Estimates, from a fitted model

For each compound: ML-estimated second-order elastic constant C11 [GPa]; ML-estimated melting point [K]; ML-estimated volume per atom [Å³ per atom]; ML-estimated room-temperature thermal conductivity [W m⁻¹ K⁻¹]; ML-estimated bulk modulus K [gigapascals]
SrCl₂F₄ is 33.4 516 17.9 1.04 23.2
NbTmZn is 148 1473 20 15.7 95
YbRu4Sb12 is 173 1369 23 1.96 100
Fe2Se3 is 31.0 1050 18.2 3.04 34.4
Pd₀.₈₈Rh₀.₁₂ is 240 1710 14.7 60 194
FeCu₃ is 162 1231 11.9 77 136
FeNNi is 251 1282 9.9 10.1 191
Pd₇Ge is 225 1463 14.7 21.8 183
V₀.₅₃Cr₀.₄₇ is 320 2001 12.8 58 184
Al2Au0.61Pt0.39 is 167 1415 17.6 82 126
Sc₂Au is 123 1633 21 10.0 94
Cu₀.₈₆Te₀.₁₄ is 135 1188 14.1 29.0 105
LiH₀.₂F₀.₈ is 102 994 8.3 6.0 55
FeB₂O₄ is 306 1514 8.6 8.1 184
Rb₂BiAgBr₆ is 40.1 782 35 0.366 23.4
Rh71Si29 is 336 1765 13.3 10.9 236